Estimated by a model fitted to DFT

ML-r2SCAN+rVV10 run on P21/c MoO2(100) on Fm-3m Co2MnGa(110) finished: interface separation energy = 2.02 J m⁻²
ML-r2SCAN+rVV10 run on zirconium monotelluride (11-20) (P-6m2) on top of silver aluminum sulfide (110) (I-42d) (remark: this method failed a lab check: work of separation) finished: interface separation energy = 0.96 J m⁻²
ML-r2SCAN+rVV10 run on molybdenum monoboride (001) (I4_1/amd) on top of AuZn(110) (Pm-3m) finished: interface separation energy = 2.51 J m⁻²
ML-r2SCAN+rVV10 run on titanium monosilicide (001) (Pnma) on top of thorium disulfide (001) (Pnma) (remark: this method failed a lab check: work of separation) finished: interface separation energy = 1.31 J m⁻²
ML-r2SCAN+rVV10 run on tin dioxide (100) (P4_2/mnm) on top of barium titanate (11-20) (R3m) finished: interface separation energy = 1.75 J m⁻²
ML-r2SCAN+rVV10 run on ZrIr3(100) (Pm-3m) on top of copper(111) (Fm-3m) finished: interface separation energy = 4.1 J m⁻²
ML-r2SCAN+rVV10 run on MgO2H2(0001) (P-3m1) on top of barium metaplumbate (110) (Imma) finished: interface separation energy = 0.72 J m⁻²
ML-r2SCAN+rVV10 run on barium sulfide (100) (Fm-3m) on top of scandium oxide (100) (Ia-3) finished: interface separation energy = 1.21 J m⁻²
ML-r2SCAN+rVV10 run on LuIr2(111) (Fd-3m) on top of rhenium(0001) (P6_3/mmc) finished: interface separation energy = 5.6 J m⁻²
ML-r2SCAN+rVV10 run on Fddd TiSi2(001) on Pbcn FeAl3Si2(110) finished: interface separation energy = 2.84 J m⁻²
ML-r2SCAN+rVV10 run on titanium aluminide (101) (P4/mmm) on top of Si3Ge(110) (P-4m2) [diamond structure (100)] (remark: this method failed a lab check: work of separation) finished: interface separation energy = 2.68 J m⁻²
ML-r2SCAN+rVV10 run on Mg2NF(001) (I4_1/amd) on top of cesium lead bromide (100) (Pm-3m) finished: interface separation energy = 0.69 J m⁻²
ML-r2SCAN+rVV10 run on cobalt distannide (110) (I4/mcm) on top of ThIr5(0001) (P6/mmm) finished: interface separation energy = 4.26 J m⁻²
ML-r2SCAN+rVV10 run on P4/mmm MnAl(001) on P213 CoSi(100) finished: interface separation energy = 3.9 J m⁻²
ML-r2SCAN+rVV10 run on Pm-3m LuMg(100) on Fd-3m LaRh2(110) finished: interface separation energy = 4 J m⁻²
ML-r2SCAN+rVV10 run on Fd-3m HfW2(100) on P63/mcm Hf5Ge3(10-10) finished: interface separation energy = 4.4 J m⁻²
ML-r2SCAN+rVV10 run on interface between lanthanum(111) and Ti-terminated pentatitanium trisilicide (10−11) (remark: this method has passed no lab check, and failed one on pairs that react) finished: work of interfacial separation per unit area = 2.6 J m⁻²
ML-r2SCAN+rVV10 run on tantalum hemicarbide (10-10) (P-3m1) on top of AlInN2(100) (Pmc2_1) [wurtzite (11-20)] (remark: this method failed a lab check: work of separation) finished: interface separation energy = 3.92 J m⁻²
ML-r2SCAN+rVV10 run on titanium aluminide (110) (P4/mmm) on top of zinc tin arsenide (110) (I-42d) (remark: this method failed a lab check: work of separation) finished: interface separation energy = 1.96 J m⁻²
ML-r2SCAN+rVV10 run on cobalt(10-11) (P6_3/mmc) on top of vanadium monoboride (010) (Cmcm) finished: interface separation energy = 5.55 J m⁻²
ML-r2SCAN+rVV10 run on vanadium dihydride (111) (Fm-3m) on top of TbMg(100) (Pm-3m) finished: interface separation energy = 2.52 J m⁻²
ML-r2SCAN+rVV10 run on interface between CuPd(110) and magnesium silicon nitride (100) (remark: this method failed its lab check) finished: work of interfacial separation per unit area = 2.11 J m⁻²
ML-r2SCAN+rVV10 run on interface between yttrium(0001) and pentatungsten trisilicide (101) (remark: this method has passed no lab check, and failed one on pairs that react) finished: work of interfacial separation per unit area = 3.55 J m⁻²
ML-r2SCAN+rVV10 run on interface between magnesium(0001) and SnO2-terminated barium stannate (001) (remark: this method failed a lab check: a work of adhesion's change between two substrates) finished: work of interfacial separation per unit area = 2.02 J m⁻²
ML-r2SCAN+rVV10 run on iridium(111) (Fm-3m) on top of PtSn2(110) (Fm-3m) finished: interface separation energy = 2.91 J m⁻²
ML-r2SCAN+rVV10 run on scandium monosulfide (100) (Fm-3m) on top of CZTS(100) (I-4) (remark: this method failed a lab check: work of separation) finished: interface separation energy = 1.24 J m⁻²
ML-r2SCAN+rVV10 run on molybdenum monocarbide (10-10) (P-6m2) on top of yttrium fluorosulfide (0001) (P6_3/mmc) (remark: this method failed a lab check: work of separation) finished: interface separation energy = 0.46 J m⁻²
ML-r2SCAN+rVV10 run on Ibam V6Si5(011) on P63/mmc Co(10-10) finished: interface separation energy = 4.19 J m⁻²
ML-r2SCAN+rVV10 run on Pm-3m TbZn(110) on Pm-3m AuZn(111) finished: interface separation energy = 2.71 J m⁻²
ML-r2SCAN+rVV10 run on Pm-3m ThTe(111) on P21/c Pt5Se4(001) finished: interface separation energy = 2.97 J m⁻²
ML-r2SCAN+rVV10 run on terbium monotelluride (100) (Fm-3m) on top of ruthenium diarsenide (101) (Pnnm) (remark: this method failed a lab check: work of separation) finished: interface separation energy = 1.78 J m⁻²
ML-r2SCAN+rVV10 run on Fm-3m Co(111) on C2/m TiO(20-1) finished: interface separation energy = 3.51 J m⁻²